Output of a DFT surrogate for real and hypothetical materials (not calculations)

AlZn2InCu2Se6 (P-62c) | ML-r²SCAN+rVV10, without spin-orbit coupling, averaged at 300 K, over all directions | mean hole mass 0.97 mₑ
PbGa2I2Br2 (C2/m) | ML-r²SCAN+rVV10 | hole mass 0.67 m_e